Surrogate-model predictions

CsCl-type YAg(110)/tetragonal Ba4Sb2O(001) | ML-r2SCAN+rVV10 (remark: this method failed a lab check: work of separation) | separation work: 1.12 J/m²
P6/mmm ThNi2(10-10) on Cmcm ZrSi(010) | ML-r2SCAN+rVV10 | separation work: 4.11 J/m²
P-3m1 Tm2O2S(0001) on R-3m Sb2Te3(0001) | ML-r2SCAN+rVV10 | separation work: 0.32 J/m²
hexagonal Zr5Al3C(10-10)/tetragonal AlInP2(100) [zincblende (110)] | ML-r2SCAN+rVV10 (remark: this method failed a lab check: work of separation) | separation work: 2.04 J/m²
tetragonal BiOF(001)/monoclinic GaTe(20-1) | ML-r2SCAN+rVV10 | separation work: 0.23 J/m²
R-3m LiPb(10-11) on I4/mmm Pt2Si(101) | ML-r2SCAN+rVV10 | separation work: 2.33 J/m²
I-42m Cu2CdGeTe4(001) on Fm-3m KCl(110) | ML-r2SCAN+rVV10 | separation work: 0.34 J/m²
I41/amd Sn(110) on P63/mmc Pr(0001) | ML-r2SCAN+rVV10 | separation work: 2.26 J/m²
hexagonal Hf(10-11)/body-centered cubic Na(100) | ML-r2SCAN+rVV10 | separation work: 1.15 J/m²
cubic HfN(100)/tetragonal CoGa3(100) | ML-r2SCAN+rVV10 | separation work: 2.23 J/m²
P6/mmm AlB2(10-11) on F-43m ZnTe(100) | ML-r2SCAN+rVV10 (remark: this method failed a lab check: work of separation) | separation work: 0.67 J/m²
cubic BaNbO3(100)/tetragonal BaSrTi2O6(110) [perovskite (100)] | ML-r2SCAN+rVV10 (remark: this method failed a lab check: work of separation) | separation work: 3.01 J/m²
cubic AlP(110)/tetragonal AgGaS2(101) | ML-r2SCAN+rVV10 | separation work: 0.9 J/m²
P63/mmc Nb2AlC(0001) on F-43m AlP(100) | ML-r2SCAN+rVV10 (remark: this method failed a lab check: work of separation) | separation work: 3.24 J/m²
Pm-3m YZn(110) on Cmc21 Ca3Ti2O7(110) | ML-r2SCAN+rVV10 (remark: this method failed a lab check: work of separation) | separation work: 1.47 J/m²
monoclinic CuAl(001)/cubic MgAl2O4(100) | ML-r2SCAN+rVV10 (remark: this method failed a lab check: work of separation) | separation work: 2.06 J/m²
Y2Si2O7(111)/Al3Sc(111) interface | ML-r2SCAN+rVV10 (remark: this method failed a lab check: a work of adhesion's change between two substrates) | ideal work of separation (W_sep): 0.98 J/m²
P63/mmc Os(0001) on Pm-3m HfRu(110) | ML-r2SCAN+rVV10 | separation work: 4.97 J/m²
Fm-3m Li2O(111) on P-3m1 HfS2(0001) | ML-r2SCAN+rVV10 | separation work: 0.41 J/m²
tetragonal NbRu(110)/face-centered cubic Pd(100) | ML-r2SCAN+rVV10 | separation work: 5.37 J/m²
hexagonal MnAs(10-10)/cubic Ir(111) | ML-r2SCAN+rVV10 | separation work: 2.99 J/m²
hexagonal Mo2GaC(0001)/cubic Laves phase LuIr2(110) | ML-r2SCAN+rVV10 | separation work: 5.2 J/m²
CsCl-type HoRh(110)/cubic Pd3Sn(110) | ML-r2SCAN+rVV10 | separation work: 3.31 J/m²
tetragonal MnGa(001)/body-centered cubic Ta(111) | ML-r2SCAN+rVV10 | separation work: 4.37 J/m²